Rough figures, taken from calculations and perturbed at random.

According to approximate r2SCAN, the solute-vacancy binding energy (positive if they attract) for Nb migration by the vacancy mechanism in Rh (Fm-3m, fcc, on Rh's site, paired with a vacancy of Rh) equals about 0.02 eV.
Going by approximate r2SCAN+rVV10 with HSE06 band edges, the conduction offset (film less substrate) for AlGa3N4(010) [wurtzite (11-20)] on top of B6O(01-12) should be about -0.4 eV.
Density functional theory with approximate HSE06 puts the transition level below conduction band (0/-2) for the (O_{i}–Hf_{Zr}) defect complex in monoclinic ZrO2 (P2_1/c, no. 14) at about 2.6 eV.
Going by approximate HSE06, the migration barrier (in all three dimensions) for diffusion of interstitial vanadium in Y3Al5O12 (Ia-3d, no. 230, garnet, q=+2, unpaired electrons: 3) should be about 1.01 eV.
Using approximate r2SCAN with HSE06 band edges, we find that the electron barrier for Ca5Ge3 on c-BN(001) (remark: this method failed its lab check) is 3.10 eV.
Entry for Se in place of As or P at the interface of In0.5Ga0.5P on GaAs(001) (1.56×10¹⁴ per cm²): approximate r2SCAN energy relative to the main interface site (in place of As, in the interior of GaAs) = 0.13 eV.
Entry for In in place of Ge or Si at the interface of Ge on Si(111) (1.95×10¹⁴ per cm²): approximate HSE06 segregation energy (from the interior of Si) = -0.4 eV.
Result for a vacancy of Ge next to interstitial F in zinc-blende SiGe (F-43m, an ordered alloy) (remark: v_Ge–F_i(+1) can rearrange into a lower defect; v_Ge–F_i(0) can rearrange into a lower defect; v_Ge–F_i can rearrange into a lower defect), approximate HSE06 level, metastable transition level below conduction band (+1/0): 1.04 eV.
The predicted vacancy formation energy for Nb migration by the vacancy mechanism in Cu (Fm-3m, fcc, on Cu's site, paired with a vacancy of Cu), using approximate r2SCAN, is about 1.4 eV.
